formula & theory & remark & density (d) [g cm⁻³] \\
\hline
amorphous Ni66Si20La7Ge7 oxide & ML-r2SCAN+rVV10 & a learned potential made the glass & 4.7 \\
amorphous 75.4Al2O3-24.6SrO (mol%) & ML-r2SCAN+rVV10 & a learned potential made the glass & 3.3 \\
amorphous P63Hf23Sr6B8 & ML-DFT (r2SCAN) & a learned potential made the glass & 6.1 \\
amorphous Hf28Se72 & ML-r2SCAN+rVV10 & a learned potential made the glass & 7.1 \\
amorphous Si0.64Ta0.36O0.539N1.094 & ML-r2SCAN+rVV10 & a learned potential made the glass & 5.6 \\
amorphous 91.9TeO2-8.1Sc2O3 (mol%) & ML-r2SCAN+rVV10 & a learned potential made the glass & 5.3 \\
amorphous 43ZrO2-36TiO2-21HfO2 (mol%) & ML-r2SCAN+rVV10 & a learned potential made the glass & 5.8 \\
amorphous Ge18Si14Te68 & ML-r2SCAN+rVV10 & a learned potential made the glass & 5.0 \\